Estimates, from a fitted model

For each compound: ML-estimated high-frequency dielectric constant; ML-estimated Debye temperature [K]; ML-estimated shear modulus G [GPa]
LuIrO4 is 10 364 70
Si3Li0.4N3.6 is 4.2 892 117
AgGe2F9 is 1.9 218 10.5
Zr3Sr4O10 is 4.0 533 83
InP0.98As0.02 is 9 302 33.7
Bi0.54Y0.46VO4 is 5.0 363 41.0
SrAg2Te2 is 7.9 161 14.6
BaPrGaO4 is 4.0 386 57
TlGd2CoS5 is 7.3 232 28.3
SbF5 is 2.0 234 14.5
Li3CdBr5 is 3.2 185 10.7
Sr2Mg2Tl12O22 is 5.8 280 41.5
EuBr3 is 4.3 149 11.0
Si0.08Te0.92O2 is 4.9 259 23.4
Y0.29VBi0.71O4 is 5.2 340 38.0
CuH4Cl0.8F1.2O2 is 2.6 338 14.6
Bi0.14Y0.86VO4 is 4.1 435 47.0
Mo6Cl2O11 is 5.5 367 46.8
LiNbSiS5 is 6.7 304 20.5
BaAl2B2Se7 is 5.3 218 16.8
CsCl3 is 2.9 125 4.29
BeMnIF11 is 2.3 224 9.7
Sr2Ca2Ga12O22 is 3.1 405 38.3
TeBr4 is 5.3 113 5.6